Formula  Symmetry  Method  Formation energy [eV per atom]
Al7LaN8  #8  ML-r2SCAN meta-GGA  -1.49
Cd6Si3Ge3As4P8  #29  ML-r2SCAN meta-GGA  -0.21
LiMgBr3Cl2  Ima2  ML-HSEsol  -1.25
Zn8RuTa15O48  #143  ML-r2SCAN meta-GGA  -2.67